Estimated by a model fitted to DFT

[ML-estimated r²SCAN+rVV10] fcc Ni(111)/rhombohedral CsGeI3(11-20) interface (remark: this method failed a lab check: work of separation): W_sep = 1.29 J/m^2